Within ML-r²SCAN, the (511) surface of BNi2 [Cmmm] is found to have a work function of 5.15 eV. Within ML-r²SCAN, LaNi3 on InAlP2(001) is found to have an interface energy of -1.35 J/m². S on the O site in C<sub>6</sub>H<sub>12</sub>O [Pc] was studied in an ML model of the study of a defect (r2SCAN+rVV10, against HSE06's band edges) (remark: further charges may be stable), where its defect's formation energy in mid-gap, under the growth that favours it equals 0.76 eV. Within ML-r2SCAN+rVV10, Fr5 La1 O4 [Pmmn] is found to have a hole mass of 2.02 m_e. a-Nd<sub>0.6</sub>Si<sub>0.4</sub>O<sub>1.46</sub>N<sub>0.16</sub>/Ge was studied in ML-r2SCAN with hybrid band edges (remark: a learned potential made the glass; this method failed a lab check; 4f levels left out), where its electron barrier equals 2.95 eV. a-Ta<sub>0.8</sub>Y<sub>0.2</sub>O<sub>2.3</sub>/WSe<sub>2</sub> monolayer was studied in ML-r2SCAN with hybrid band edges (remark: a learned potential made the glass; this method failed a lab check), where its electron barrier equals 0.59 eV. Within ML-r²SCAN, Br3 Li7 O2 [I4/mmm] is found to have an estimated band gap of 5.18 eV. Within ML-r²SCAN, Ir1 Sc3 Te2 Y3 [P-62m] is found to have an estimated band gap of 0.00 eV. C<sub>15</sub>H<sub>14</sub>N<sub>2</sub>OS [P-1] was studied in ML-HSE, where its electronic permittivity equals 3.07. amorphous Zn64Ge18Ti18 oxide was studied in ML-r2SCAN with HSE06's shift (remark: a learned potential made the glass; this method failed a lab check), where its estimated Tauc gap equals 3.62 eV. Si on Al's site in AgHg2AlSe4 [I-42m] was studied in ML-r2SCAN+rVV10 with HSE06 band edges (remark: further charges may be stable), where its transition level above valence band (0/-1) equals 1.27 eV. Within ML-r²SCAN, Cu3 O5 Zn2 [P2/m] is found to have an energy of formation of -1.03 eV per atom. I on Te's site in Hg2Be9Te9 [P3m1] was studied in ML-HSE (remark: further charges may be stable), where its transition level above valence band (+1/0) equals 1.03 eV. Within ML-r²SCAN, the (11-20) surface of Hf3NbC2N2 [R-3m] is found to have a surface energy of 2.40 J/m². Within ML-r²SCAN, SrTa2O3(PO4)2 [R-3c] is found to have a static permittivity of 21.6. Within ML-r2SCAN+rVV10, Ba1 Ca4 Sb8 Sr7 [Ibam] (T/K = 300) is found to have an isotopically pure lattice thermal conductivity of 1.14 W/(m K). Pb migration by the vacancy mechanism in PbS [Fm-3m] (charge: 2, path: the easiest) was studied in ML-r2SCAN+rVV10 on a learned potential's paths, where its migration barrier equals 1.70 eV. Within ML-GGA-PBEsol, the (110) surface of V6IrGa [Pm-3] is found to have a surface energy of 3.20 J/m². N1 P3 Sb2 Sr9 [P-3] was studied in ML-GW (G0W0@r2SCAN), where its estimated band gap equals 1.75 eV. Within ML-r2SCAN+rVV10, a (011)-oriented surface of K12 Po1 S29 Ti12 [P1] is found to have a surface energy of 0.38 J/m². Within ML-r2SCAN+rVV10, a film of Pt(001) on rock salt-structured TiC(001) (remark: this method failed a lab check) is found to have a work of separation of 3.59 J/m². C4 Er2 Fe5 [Fmmm] was studied in ML-r²SCAN, where its plasma frequency equals 2.60 eV. Mg1 Mn1 O5 Si1 [P-1] was studied in ML-r2SCAN+U, where its bulk modulus equals 144 GPa. Within ML-r²SCAN, Hf7TaN8 [Fm-3m] is found to have a mean linear thermal expansion at 300 K of 7.0 ppm/K.